Surrogate-model predictions

With surrogate r2SCAN+rVV10, we obtain for Rh(001)/rutile-structured GeO₂(101) (remark: this method failed a lab check: a work of adhesion's change between two substrates) a work of separation of 2.17 J/m².

Calculations on Fm-3m Cu(110) on Pm-3n Mo3Si(110) with surrogate r2SCAN+rVV10 yield a work of separation of 4.29 J/m².